Estimates, from a fitted model

# ML-estimated lattice constant a [Å]; ML-estimated volume per atom [Å³ per atom]
Co3Mg7Sc3Si5 (space group P6_3/mmc) = 8.1, 16.95
CsF6MnSc (space group Fd-3m) = 9.6, 16.28
LiAlF4 (lithium tetrafluoroaluminate) (space group P3_121) = 5.06, 10.84
AsLaOOs (space group P4/nmm) = 4.04, 18.22
Sc2Fe0.7Zr0.3B2Rh5 (space group P4/mbm) = 10.1, 13.41
La3MgBi5 (space group P63/mcm) = 10.2, 30.4
KO2Tb (space group R-3m) = 3.46, 16.34
GeCo2Si2 (space group P4/nmm) = 4.05, 12.76
AuCoDy (space group P6_3/mmc) = 5.53, 18.27
Ni3Ge0.89In1.11Te2 (space group R-3m) = 5.40, 18.74
Y0.3La2.7CoGaS7 (space group P63) = 10.3, 22.1
Nd2NiS4 (space group I4/mmm) = 5.52, 20.4
SrBa1.2Pb0.8F6 (space group I4/mmm) = 5.02, 17.21
Ga3Rb2 (space group I4/mmm) = 6.20, 30.3
Sm2Si3O9 (space group P63/m) = 8.4, 13.18
Cl4K2OsS2 (space group I4/mmm) = 8.7, 25.8
As3O12RbZr2 (space group R-3c) = 8.3, 15.98
Ag0.88Mg0.12 (space group Fm-3m) = 7.4, 17.09
BiBrH (space group P4/nmm) = 4.52, 23.5
Mo2O8RbV (space group P-3m1) = 5.71, 17.49
Br4H8O4Si (space group P-42_1c) = 8.5, 15.38
CuDy4Sc12 (space group Im-3m) = 6.8, 25.8
Nb5S4 (space group I4/m) = 9.4, 16.95
Ca2.48La1.52Bi3 (space group I-43d) = 8.6, 32.6